Estimates, from a fitted model

# ML-estimated average atomic volume [Å³ per atom]; ML-estimated Debye temperature Θ_D [K]; ML-estimated energy of formation [eV/atom]; ML-estimated shear modulus [GPa]
TiRhIn: 16.99, 290, -0.58, 46.9
Cs3Ta2GeS11: 28.4, 170, -1.0, 10.0
SrZnGe<sub>2</sub>O<sub>6</sub>: 12.78, 420, -2.3, 48.8
Li<sub>5</sub>H<sub>10</sub>PtBr<sub>2</sub>N<sub>2</sub>O<sub>2</sub>: 11.36, 290, -1.0, 12.9
K<sub>2</sub>RbCuF<sub>6</sub>: 16.45, 280, -2.6, 16.2
RhCs2KCl6: 29.9, 170, -1.8, 9.2
Lu<sub>2</sub>ZnS<sub>4</sub>: 22.7, 270, -1.9, 31.3
BaReF<sub>9</sub>: 14.64, 210, -2.7, 13.5
SbAl3Pb2O8: 15.21, 320, -2.4, 31.4
Ba7MgGe4O16: 16.24, 340, -2.8, 39.5
BaNi2Ag2: 20.4, 200, -0.02, 23.9
CdGe<sub>2</sub>: 21.8, 230, 0.08, 23.2
Ba<sub>2</sub>SnAu<sub>2</sub>: 31.0, 160, -0.73, 18.3
AlOF (aluminium oxyfluoride) (Pmmn, No. 59): 9.80, 820, -3.7, 104
AuH<sub>2</sub>C<sub>2</sub>INF<sub>3</sub>: 15.91, 140, -0.64, 4.81
HoMnAl: 19.84, 300, -0.35, 46.6
LiLa(PS<sub>3</sub>)<sub>2</sub>: 21.8, 260, -1.2, 17.4
NaOs2S6: 18.35, 260, -0.56, 33.3
Rb<sub>3</sub>Pd<sub>2</sub>Cl<sub>7</sub> (I4/mmm, No. 139): 30.5, 160, -1.5, 7.0
NdP4HO12: 12.64, 410, -2.6, 28.2
NaBiS1.92Se0.08: 24.0, 240, -0.76, 22.3
SrBTaS<sub>5</sub>: 21.2, 260, -1.2, 21.9
Pt<sub>3</sub>Si: 14.41, 250, -0.59, 67
NaNiFe4O6F3: 11.13, 470, -1.9, 52
CoH<sub>8</sub>C<sub>2</sub>S<sub>2</sub>N<sub>6</sub>: 10.73, 290, -0.06, 8.6
Na<sub>3</sub>MnSb<sub>5</sub>: 28.6, 180, -0.31, 11.7
Pr<sub>0.9</sub>Gd<sub>0.1</sub>: 34.3, 150, -0.08, 16.0
Mo3Ni9O22: 11.05, 430, -1.4, 47.8
LiIn<sub>3</sub>P<sub>2</sub>Se<sub>2</sub>: 25.6, 260, -0.65, 22.4
Zr<sub>2</sub>N<sub>2</sub>O: 12.31, 550, -2.4, 100
CaAg<sub>0.4</sub>Na<sub>0.6</sub>SeF: 19.30, 300, -2.4, 27.9
HoO (holmium monoxide): 13.78, 360, -3.1, 89